{"formula": "Mg-ended cubic perovskite-structured potassium magnesium fluoride (001)–scandium trialuminide (111) interface", "xc": "ML-r²SCAN+rVV10", "remark": "this method failed a lab check", "work of separation [J/m2]": 0.50}
{"formula": "Pb5S2I6 in bilayer form", "xc": "ML-r²SCAN+rVV10", "remark": "this method failed a lab check", "work of separation [J/m2]": 0.220}
{"formula": "monoclinic K3AsBr6", "sg": "No. 4", "case": "(001) slab", "xc": "ML-r²SCAN", "ionization energy [eV]": 6.25}
{"formula": "VSi-ended A15-structured trivanadium silicide (001)–rhodium(001) interface", "xc": "ML-r²SCAN+rVV10", "remark": "this method failed a lab check", "work of separation [J/m2]": 5.70}
{"formula": "gold(110)/1L-PdS2 junction", "xc": "ML-r²SCAN+rVV10", "unrelaxed work of separation W_sep [J/m2]": 0.85}
{"formula": "orthorhombic Cs2CoC2O6", "sg": "No. 43", "case": "(100) slab, from the bulk band edges", "xc": "ML-HSE", "ionization energy [eV]": 5.70}
{"formula": "rhombohedral TiGe2N4", "sg": "No. 148", "case": "(10-10) slab", "xc": "ML-r²SCAN", "surface energy σ [J/m2]": 1.76}
{"formula": "rhombohedral Rh3CrO6", "sg": "No. 146", "xc": "ML-r²SCAN+U", "electron effective mass [m₀]": 1.92}
{"formula": "triclinic CrNaF6", "sg": "No. 2", "case": "(2-12) slab", "xc": "ML-r²SCAN+U+rVV10", "surface energy σ [J/m2]": 0.20}
{"formula": "NiSi2 on AlGaN2(10-10)", "xc": "ML-r²SCAN", "specific interfacial energy [J/m2]": 1.43}
{"formula": "Cd(0001) on ZrO2(111) (baddeleyite structure)", "xc": "ML-r²SCAN+rVV10 with HSE06 band edges", "electron barrier height [eV]": 0.98}
{"formula": "junction between silver niobate and lanthanum scandate, (001) orientation, at the in-plane lattice constant of LaAl0.75Ga0.25O3", "xc": "an ML model of a dielectric-dependent hybrid with spin–orbit coupling", "remark": "this method failed a lab check", "valence-band offset (AgNbO3 minus LaScO3) [eV]": 0.93}
{"formula": "orthorhombic TiScNaO4", "sg": "No. 26", "case": "(111) slab", "xc": "ML-r²SCAN", "ionization energy [eV]": 5.95}
{"formula": "monoclinic BiTl14Ta7Li7S29", "sg": "No. 9", "xc": "ML-r²SCAN+rVV10", "compression modulus [GPa]": 23.4}
{"formula": "orthorhombic AuPd3", "sg": "No. 51", "case": "(100) slab", "xc": "ML-r²SCAN", "r2SCAN E_ad(CO) [eV]": -2.06}
{"formula": "palladium(110)/1L-MoTe2 junction", "xc": "ML-r²SCAN+rVV10", "unrelaxed work of separation W_sep [J/m2]": 1.70}
{"formula": "orthorhombic Pt2IrNi", "sg": "No. 66", "xc": "ML-r²SCAN", "bare plasma frequency ω_pl [eV]": 5.33}
{"formula": "monoclinic GaBi3O6", "sg": "No. 14", "case": "(110) slab", "xc": "ML-r²SCAN", "surface energy σ [J/m2]": 0.46}
{"formula": "zinc monoantimonide (001)/silver metasilicate (001) interface", "xc": "ML-r²SCAN+rVV10 with HSE06 band edges", "valence-band offset (ZnSb minus Ag2SiO3) [eV]": 1.50}
{"formula": "monoclinic ScVAs2O8", "sg": "No. 12", "xc": "ML-r²SCAN+U", "estimated E_g [eV]": 1.78}
{"formula": "orthorhombic GaScCa2Se5", "sg": "No. 36", "xc": "ML-r²SCAN+rVV10", "electron effective mass [m₀]": 0.46}
{"formula": "hexagonal AuLaGe", "sg": "No. 194", "case": "(Au_Ge + Ge_Au) defect complex, charge: 0", "xc": "ML-r²SCAN+rVV10", "formation energy of a close antisite pair [eV]": 0.58}
{"formula": "Zn10AgPd8", "sg": "P-1", "case": "(110) surface", "xc": "ML-r²SCAN", "WF [eV]": 4.55}
{"formula": "Pd", "sg": "Fm-3m", "case": "dilute Cu solute", "xc": "ML-r²SCAN", "ΔH_sol (elemental solute reference) [eV]": -0.19}